Machine-learning estimates, not calculations

NdZn (100)/SiO2 (001) (I-42d) interface; ML-estimated r2SCAN+rVV10 (remark: this method failed a lab check: work of separation); work of separation: 2.7 J m⁻²